Machine-learning estimates for known or invented materials.

Calculations on the (0001) surface of TiVCAs (space group P63mc) with ML-DFT-r2SCAN yield a surface energy of 1.88 J/m^2. Calculations on the (105) surface of TaAs (space group I41/amd) with ML-DFT-r2SCAN yield a surface energy of 1.48 J/m^2. With ML-DFT-r2SCAN, we obtain for the (20-3) surface of Fe3Sn4 (space group C2/m) a surface energy of 0.93 J/m^2. With ML-r2SCAN+rVV10, we obtain for AgRhY (110) (space group Cmcm) a surface energy of 1.53 J/m^2. Calculations on the (110) surface of TiMo4C4 (space group Cmcm) with ML-DFT-r2SCAN yield a surface energy of 2.60 J/m^2. With ML-DFT-r2SCAN, we obtain for the (01-11) surface of Ta2Ti3Co3Mo4 (space group P3m1) a surface energy of 2.87 J/m^2. With ML-DFT-r2SCAN, we obtain for Ag2InMg2 (311) (space group C2/c) a surface energy of 0.77 J/m^2. Calculations on the (110) surface of ScTiZnAl (space group I-4m2) with ML-DFT-r2SCAN yield a surface energy of 1.56 J/m^2.